formula, space group, system, theory, remark, result
Ag with F in solid solution (550 K), -, -, ML-DFT-r2SCAN, -, Gibbs free energy of grain boundary segregation -0.62 eV
LaAl2N3, P61, "neutral N vacancy, N-rich", ML-DFT-r2SCAN, -, defect formation enthalpy ΔH_f 4.36 eV
K6Li4Sr5Zn5H30, R-3m, -, ML-DD-RSH-CAM with spin-orbit coupling, -, predicted band gap E_g 5.14 eV
rhombohedral B₆As (0001) covered by orthorhombic Ti₃B₄ (001), -, -, ML-r2SCAN+rVV10 with HSE06 band edges, this method failed a lab check, electron barrier height 1.31 eV
MoRh₃/InGaP₂ (001) interface, -, -, ML-r2SCAN with HSE06 band edges, this method failed a lab check, electron barrier height 0.85 eV
Ir₇Ru, Im3̄m, -, ML-DFT-r2SCAN, -, ΔE_f 0.00 eV atom⁻¹
SrAg₂P₄O₁₂, P4/nbm, "neutral phosphorus vacancy, P-rich regime", ML-DFT-r2SCAN, -, defect formation enthalpy ΔH_f 10.48 eV
Zr₉W₄Pt, P6₃/mmc, -, ML-DFT-r2SCAN, -, predicted band gap E_g 0.00 eV